Approximate values: calculated results with some random noise added.

Method: approximate r2SCAN; property: transition level above valence band (+4/+3); structure: a nearest-neighbor N_{O}–N_{O} pair in m-HfO2; value: 0.57 eV.
In the case of interstitial vanadium diffusion in HfO2 (Pca21, orthorhombic, polar orthorhombic, q = +5), the migration barrier (along [0 0 1]) from approximate HSE06 is about 1.67 eV.
In the approximate HSE06 + spin-orbit coupling description of Sb for Si in plane 4 (site 1, with 1 Ge and 3 Si as neighbours) at a contact of amorphous Ti0.50(Si,Ge)0.50 on Si0.5Ge0.5, sample 21, the segregation energy from the bulk is -0.48 eV.
Using approximate r2SCAN, we find that the segregation energy (from the interior of Si0.5Ge0.5) for interstitial Cl at the Si0.5Ge0.5/Si(001) interface (0.84 x 10^14 cm^-2) (remark: the alloy is an ordered stand-in) is about -0.07 eV.
Q: What is the approximate HSE06 binding energy (positive if they attract) (Fermi level at the host's own trapped hole's level) for Cl on O's site next to F on O's site in monoclinic ZrO2 (P21/c) (remark: the host may rearrange around Cl_O(+3))? A: about -1.0 eV.
Here the transition level above valence band (0/-1) for a nearest-neighbor Vac_{O}–Sr_{La} pair in A-La2O3 is given by approximate r2SCAN as about 3.5 eV.
At the approximate r2SCAN+rVV10 with HSE06 band edges level, the hole barrier for I4/mmm In(110) on Pnma Li3PO4(100) (remark: this method failed a lab check: a barrier's change between two metals on one substrate) is 3.87 eV.
For cubic PbSe (110) with a cubic NiAl (110) overlayer (remark: this method failed a lab check: a barrier's change between two metals on one substrate), the hole barrier at the approximate r2SCAN+rVV10 with HSE06 band edges level of theory is about 0.59 eV.
The predicted segregation energy (from the interior of InP) for As- or P-site Te at the In0.5Ga0.5As-on-InP(001) interface (1.43 x 10^14 cm^-2), using approximate HSE06, is -0.1 eV.
For the PbZrxSn1−xO3 (x = 0.75)/BiScO3 interface, strained to PbZr0.75Sn0.25O3 (001) (remark: this method failed a lab check: barrier for electrons), the electron barrier from the first layer into the second expected from approximate dielectric-dependent hybrid + spin-orbit coupling is about 0.1 eV.
Modelling rhombohedral CaCN2 (01-12) with a tetragonal MoSi2 (101) overlayer (remark: this method failed a lab check: a barrier's change between two metals on one substrate) with approximate r2SCAN+rVV10 with HSE06 band edges, one finds that the electron barrier is about 1.77 eV.
